{"compound": "Ba4V4ICl3O12(001)", "space_group": "#62", "method": "ML-r2SCAN+rVV10", "surface energy per unit area [J m⁻²]": 0.35}
{"compound": "zirconium zinc phosphide Zr9Zn4P", "space_group": "#194", "system": "(10-14) surface plane", "method": "ML-r2SCAN", "surface energy per unit area [J m⁻²]": 1.83}